These calculated values have been blurred a little, so none is exact.

Entry for Tl dissolved in Co (hcp) at 400 K: approximate DFT (r2SCAN) segregation energy at the deepest site = -0.41 eV.
Here the transition level above valence band (+2/+1) for chlorine replacing carbon adjacent to vanadium replacing silicon in 4H-SiC is given by approximate DFT (r2SCAN) as about 1.55 eV.
For the transition level above valence band (+1/0) of the B_{Ga}–N_{i} center in hexagonal GaN, approximate hybrid DFT (HSE06) yields about 1.45 eV.
Based on approximate DFT (r2SCAN), the transition level above valence band (+2/-1) for the Ga_{Zn}–V_{Zn} center in monoclinic InGaZnO4 (indium gallium zinc oxide) (P2/m, ordered alloy) (remark: the host may rearrange around Ga_Zn–v_Zn(+2); a lower state of Ga_Zn–v_Zn(+2) may be missing) is estimated at -0.3 eV.
The electron barrier obtained with approximate r²SCAN+rVV10 with HSE06 band edges for Ta2N (0001) [P-31m] on TlBiTe2 (0001) [R-3m] (remark: this method failed a lab check: a barrier's change between two metals on one substrate) is about -0.35 eV.
Density functional theory with approximate hybrid DFT (HSE06) puts the binding energy (positive if they attract) (S_N(+1) + Sc_Al(0) → S_N–Sc_Al(+1)) for the S_{N}–Sc_{Al} center in wurtzite AlN (P6_3mc) at 0.63 eV.
Approximate r²SCAN+rVV10 with HSE06 band edges | Immm CsS(010) on R-3 Te4O9(0001) | conduction offset (film less substrate) | about 2.3 eV
Estimated conduction band offset (In0.5Al0.5As less InP) for the interface of In0.5Al0.5As grown on (001) InP (approximate DFT (r2SCAN)): 0.43 eV.
In this work, the binding energy (positive if they attract) (between neutral defects) for a vacancy of O next to a vacancy of O in bixbyite In2O3 (Ia-3) at the approximate hybrid DFT (HSE06) level is about 0.53 eV.
The value we adopt for the approximate r²SCAN (VASP, relaxed) segregation energy from the bulk of the B-on-Si defect in atomic layer 3 (site 2, next to 4 Si atoms) of the Si/amorphous Ni0.50Si0.50 junction, sample 1 is -0.35 eV.
As for bromine diffusing interstitially in monoclinic HfO2 (singly positive), the migration barrier (within the (1 0 0) plane) with approximate DFT (r2SCAN) comes out at 1.50 eV.
With approximate hybrid DFT (HSE06), the binding energy (positive if they attract) (between neutral defects) for the O_{S}–P_{S} center in 2H-MoS2 is 0.2 eV.
Property: conduction offset (film less substrate); system: the La2O2Te (101) [I4/mmm]/MoO3 (100) [Pnma] interface; approximate r²SCAN+rVV10 with HSE06 band edges value: 1.91 eV.
For the Sb_{Ge}–Sb_{Ge} center in rutile GeO2 (P4_2/mnm), approximate DFT (r2SCAN) gives the lowest energy found relative to the nearest pair (charge +2, 4.41 Å apart) as -0.16 eV.
